These calculated values have been blurred a little, so none is exact

formula & symmetry & system & theory & remark & result \\
\hline
monoclinic HfO2 & P21/c & W on Hf's site next to interstitial O & approximate hybrid DFT (HSE06) & the host may rearrange around W_Hf–O_i(-4) & pairing energy ((W$_{Hf}$–O$_{i}$)$^{4-}$ formed from W$_{Hf}^{1-}$ + O$_{i}^{2-}$ + e⁻, positive means attraction) 0.23 eV \\
CuAu-type As$_2$GaIn & - & complex formed by zinc at the gallium position and a gallium vacancy, an ordered alloy & approximate hybrid DFT (HSE06) & Zn_Ga–v_Ga(-1) can rearrange into a lower defect; Zn_Ga–v_Ga can rearrange into a lower defect; v_Ga can rearrange into a lower defect & pairing energy (neutral pair from neutral constituents, positive means attraction) 0.08 eV \\
cubic yttrium(III) oxide & Ia$\bar{3}$ & complex formed by aluminum at the yttrium position and an oxygen vacancy & approximate hybrid DFT (HSE06) & - & pairing energy (Fermi level in the middle of the gap, positive means attraction) 1.19 eV \\
3C-silicon carbide & - & complex formed by oxygen at the carbon position and oxygen at the carbon position & approximate hybrid DFT (HSE06) & - & pairing energy ((O$_{C}$–O$_{C}$)$^{2+}$ formed from O$_{C}^{1+}$ + O$_{C}^{1+}$, positive means attraction) 0.5 eV \\
wurtzite gallium(III) nitride & P6$_3$mc & complex formed by carbon at the gallium position and tin at the gallium position & approximate hybrid DFT (HSE06) & - & pairing energy (neutral pair from neutral constituents, positive means attraction) 1.96 eV \\
zinc-blende boron nitride & - & complex formed by carbon at the boron position and silicon at the boron position & approximate hybrid DFT (HSE06) & - & pairing energy (neutral pair from neutral constituents, positive means attraction) 3.07 eV \\
C & Fd-3m & C vacancy & approximate hybrid DFT (HSE06) & - & (0/1-) acceptor level above the valence band 2.1 eV \\
rhombohedral LaAlO3 & R-3c & N on O's site next to a vacancy of O & approximate hybrid DFT (HSE06) & - & pairing energy ((N$_{O}$–V$_{O}$)$^{3+}$ formed from N$_{O}^{1+}$ + V$_{O}^{2+}$, positive means attraction) 0.67 eV \\
θ-aluminium oxide & C2/m & complex formed by silicon at the aluminum position and an oxygen vacancy & approximate hybrid DFT (HSE06) & Si_Al–v_O(-4) can rearrange into a lower defect; some electrons of Si_Al–v_O(-4) may be the host's own; Si_Al–v_O(-4) may not be converged & pairing energy ((Si$_{Al}$–V$_{O}$)$^{4-}$ formed from Si$_{Al}^{1-}$ + V$_{O}^{1-}$ + 2 e⁻, positive means attraction) 1.53 eV \\
HZO & Pc & complex formed by gallium at the hafnium position and yttrium at the hafnium position, an ordered alloy & approximate hybrid DFT (HSE06) & the host may rearrange around Ga_Hf–Y_Hf(0) & (0/1-) acceptor level above the valence band 0.88 eV \\
zinc-blende ZnSe & F$\bar{4}$3m & vacancy-assisted diffusion of substitutional copper on zinc sites, -3 charge state & approximate DFT (r2SCAN) & The guest and the vacancy have formal charges of one sign, so they may repel, and be kept together only by the definition & energy barrier for three-dimensional migration 1.37 eV \\
rock-salt zirconium mononitride & Fm$\bar{3}$m & vacancy-assisted diffusion of substitutional copper on zirconium sites & approximate DFT (r2SCAN) & - & energy barrier for three-dimensional migration 2.82 eV \\
β-gallia & C2/m & complex formed by titanium at the gallium position and a gallium vacancy & approximate hybrid DFT (HSE06) & - & (0/2-) transition level above the valence band 1.66 eV \\
wurtzite aluminum nitride & - & complex formed by boron at the aluminum position and germanium at the aluminum position & approximate hybrid DFT (HSE06) & - & pairing energy (neutral pair from neutral constituents, positive means attraction) 0.26 eV \\
cubic BAs & F-43m & Be on B's site next to Be on B's site & approximate hybrid DFT (HSE06) & - & pairing energy ((Be$_{B}$–Be$_{B}$)$^{0}$ formed from Be$_{B}^{1-}$ + Be$_{B}^{1-}$ + 2 h⁺, positive means attraction) 0.39 eV \\
IGZO & P2/m & complex formed by aluminum at the zinc position and tin at the indium position, an ordered alloy & approximate hybrid DFT (HSE06) & - & pairing energy (Fermi level at the conduction band minimum, positive means attraction) -0.63 eV \\
alpha-quartz silicon dioxide & - & complex formed by carbon at the oxygen position and gallium at the silicon position & approximate hybrid DFT (HSE06) & C_O–Ga_Si can rearrange into a lower defect & (1-/2-) double acceptor level below the conduction band 1.71 eV \\
zinc-blende gallium(III) phosphide & F$\bar{4}$3m & vacancy-assisted diffusion of substitutional magnesium on gallium sites, -4 charge state & approximate DFT (r2SCAN) & The guest and the vacancy have formal charges of one sign, so they may repel, and be kept together only by the definition; In r2SCAN a form with the empty site further from the guest, or the host further rearranged, lies up to 0.3 eV below the lowest compact form; The r2SCAN search in 216 sites also met a path whose top is at only about 1.8 eV & energy barrier for three-dimensional migration 2.41 eV \\
diamond-cubic germanium & - & complex formed by a substitutional carbon dopant and the vacancy & approximate hybrid DFT (HSE06) & - & pairing energy ((C$_{Ge}$–V$_{Ge}$)$^{3-}$ formed from C$_{Ge}^{0}$ + V$_{Ge}^{3-}$, positive means attraction) 0.22 eV \\
sinoite (disilicon dinitride oxide) & - & aluminum at the silicon position & approximate hybrid DFT (HSE06) & - & (1+/0) donor level above the valence band 0.21 eV \\
zinc-blende GeSi & - & complex formed by arsenic at the silicon position and arsenic at the silicon position, an ordered alloy & approximate hybrid DFT (HSE06) & As_Si–As_Si(+2) can rearrange into a lower defect; As_Si–As_Si can rearrange into a lower defect & (2+/1+) double donor level above the valence band 0.51 eV \\
bixbyite scandium(III) oxide & - & complex formed by silicon at the scandium position and zirconium at the scandium position & approximate hybrid DFT (HSE06) & - & (1+/0) donor level above the valence band 4.79 eV \\
bixbyite indium sesquioxide & Ia$\bar{3}$ & interstitial lithium (Li$_{i}$) diffusion, +1 charge state & approximate hybrid DFT (HSE06) & - & energy barrier for three-dimensional migration 0.81 eV \\
beta-silicon nitride & P6$_3$/m & complex formed by germanium at the silicon position and the oxygen interstitial & approximate hybrid DFT (HSE06) & the host may rearrange around Ge_Si–O_i(-2) & (0/2-) transition level above the valence band 2.62 eV \\